Working with CeZrMo? Remember its ML-estimated polycrystalline bulk modulus is 80 GPa.
// Li₂₄Ge₁₃₆: ML-estimated bulk modulus is 57 GPa
The ML-estimated bulk modulus of Ba₀.₉₂Sn₈.₄₂Sb₃.₅₈Rh₄ is of order 102 GPa.
IIRC the ML-estimated bulk modulus K of SrP₄S₁₁ is around 26.3 gigapascals.
Under ambient conditions, FeH₂SeO₅ has an ML-estimated bulk modulus of 35.6 GPa.
The ML-estimated bulk modulus of Cu2B2O5 is on the order of 62 gigapascals.
SrMnAsF is characterized by a room-temperature ML-estimated compression modulus of 46.2 gigapascals.
The ML-estimated bulk modulus of Ba₃CaCd₂Sn₃ is 27.8 GPa at ambient temperature.
Among its properties, NdDy₄Sb₁₂ (space group Im-3) has an ML-estimated bulk modulus of 55 GPa.